# Machine-learning estimates for materials that may not exist

When amorphous La0.58Al0.37Mg0.05Ox is calculated with ML-HSE06 (remark: a learned potential made the glass), the estimated gap with tail states is 5.02 eV.
When the Co(0001)/HfSiO4(101) interface is calculated with ML-r²SCAN+rVV10 with HSE06 band edges, the electron barrier is 3.73 eV.
We ran ML-HSE06 on Rb4U3S10 (space group I4/mmm) and found that its estimated band gap is 0.39 eV.
When Cd diffusion via vacancies in CdP14Sn (space group Pnma) (ion charge: 3, path: the easiest) is calculated with ML-r²SCAN on a learned potential's paths, the migration barrier is 1.22 eV.
When CrS5SeTa2 (space group Cm) is calculated with ML-r²SCAN+rVV10, the bulk modulus is 44.9 GPa.
When C3H10BF4N (space group P2_1/m) is calculated with ML-r²SCAN+rVV10, the electron effective mass is 0.97 m_e.
When a H(i) center in O9Sn2Sr3Ti (space group P-3m1) is calculated with ML-r²SCAN with HSE06 band edges (remark: further charges may be stable), the transition level above valence band (+1/0) is 3.92 eV.
We ran ML-r²SCAN on the ordered Ta0.5Nb0.5Mn (113) surface (space group P4/mmm) and found that its work function is 4.02 eV.
We ran ML-r²SCAN on the RuSiV2 (120) surface (space group P4/m) and found that its work function is 4.34 eV.
We ran ML-r²SCAN on the AlBi2FeO6 (112) surface (space group P4mm) and found that its surface energy is 0.96 J/m2.
When amorphous La0.79Hf0.21Ox is calculated with ML-r²SCAN+rVV10 (remark: a learned potential made the glass), the density is 6.86 g/cm³.
We ran ML-r²SCAN on VPd3 on In2AsP(110) and found that its interface energy is 0.06 J/m².
We ran an ML model of a dielectric-dependent hybrid with spin–orbit coupling on the KTa0.5Sb0.5O3–SrHfO3 heterointerface, (001) orientation, at the in-plane lattice constant of SrTiO3 (remark: this method failed a lab check) and found that its electron barrier from the first layer into the second is 1.25 eV.
We ran an ML model of a dielectric-dependent hybrid with spin–orbit coupling on the La0.5Bi0.5Lu0.5Y0.5O3–SrZrO3 heterointerface, (001) orientation, at the in-plane lattice constant of BaSnO3 (remark: this method failed a lab check) and found that its electron barrier from the first layer into the second is 0.59 eV.
We ran ML-r²SCAN+D3 on amorphous Te0.37Ge0.31Se0.24Si0.08 (remark: a learned potential made the glass) and found that its formation energy is -0.05 eV/atom.
We ran ML-r²SCAN on Cr3GaPt12VZn3 (space group P-3m1) and found that its bulk modulus is 212 GPa.